Estimates, from a fitted model

For each compound: ML-estimated Debye temperature [kelvin]; ML-estimated thermal conductivity k [W/(cm K)]
BaHg2Se3 (Pnma) is 160 0.00408
NdNiPb is 210 0.078
Ba₀.₂K₀.₈SbO₃ is 450 0.0281
Ho₄.₇PtBi₀.₃ is 170 0.0073
Ge₀.₀₄₉₁Ga₀.₉₃₃₈Pd₂.₀₀₇Ti₀.₀₀₉ is 280 0.226
Mn₇Zr₃ (P6₃/mmc, hexagonal) is 390 0.070
lead(IV) iodide is 97 0.00454
GePd₅Pb is 270 0.246
SrGd0.5Sm0.5CuTe3 is 190 0.0082
AlOPd₂ is 260 0.227
Nb₇Ni₃B₈ (P6/mmm, hexagonal) is 670 0.339
Pd₀.₅Ir₀.₅ is 360 1.04
Ba₂NiReN₆ is 290 0.0348
LaNi₂GeSbAs₂ is 290 0.106
Si5S is 490 0.103
AlV₂W₅ is 390 0.227
SrSn2Pt2 (I4/mmm) is 170 0.227
GeP₂S₆ is 200 0.0284
BaSb is 180 0.0144
InNi2N is 330 0.280
HfGa₄Te₂ is 210 0.0433
La₂.₈₂Yb₀.₁₈B₆Ru₈ is 330 0.114
SrCu₂P₂ is 340 0.173
FePd₂Se₂ is 220 0.0252